| compound | functional | result |
|---|---|---|
| orthorhombic YAlO3(001)/monoclinic Al2Ge2O7(100) interface | ML-r²SCAN+rVV10 with HSE06 band edges | conduction band offset of YAlO3 with respect to Al2Ge2O7 2.00 eV |
| Cmc21 Si2N2O(110) on I-42d CuGaS2(101) | ML-r²SCAN+rVV10 with HSE06 band edges | conduction band offset of Si2N2O with respect to CuGaS2 2.91 eV |
| cubic CaO(100)/cubic ZnS(110) interface | ML-r²SCAN+rVV10 with HSE06 band edges | conduction band offset of CaO with respect to ZnS 1.56 eV |
| monoclinic V2O5(001)/zircon-type YVO4(110) interface | ML-r²SCAN+rVV10 with HSE06 band edges | conduction band offset of V2O5 with respect to YVO4 -2.95 eV |
| P-3m1 CaMg2Bi2(10-11) on Fm-3m HfO2(111) | ML-r²SCAN+rVV10 with HSE06 band edges | conduction band offset of CaMg2Bi2 with respect to HfO2 0.01 eV |
| anti-Ruddlesden-Popper Na4OI2(001)/hexagonal MoSe2(0001) interface | ML-r²SCAN+rVV10 with HSE06 band edges | conduction band offset of Na4OI2 with respect to MoSe2 2.06 eV |
| monoclinic SrSiO3(11-1)/cubic CaS(100) interface | ML-r²SCAN+rVV10 with HSE06 band edges | conduction band offset of SrSiO3 with respect to CaS 0.36 eV |
| cubic NaCl(110)/cubic Si(111) interface, fit 4 | ML-r²SCAN+rVV10 with HSE06 band edges | conduction band offset of NaCl with respect to Si 1.19 eV |